Estimates, from a fitted model

At 300 K, DyO3 has an ML-estimated ionization energy of 7.3 eV.